| Compound | Space group | Case | Functional | Remark | Result |
|---|---|---|---|---|---|
| nickel gallium germanide (Ni2Ga2Ge) | P2/m | (11-2) facet | ML-r2SCAN | - | specific surface energy 1.1 J m-2 |
| Ir in Al at 900 K | - | - | ML-r2SCAN | - | grain boundary segregation free energy -0.6 eV |
| cubic TmTl(110) deposited on monoclinic MgV2O6(001) | - | - | ML-r2SCAN+rVV10 with HSE06 band edges | this method failed a lab check; 4f levels left out | Schottky barrier height for electrons 0.5 eV |
| Cs3Ga6H12Se4I | C2/c | - | ML-r2SCAN | - | estimated band gap 3.7 eV |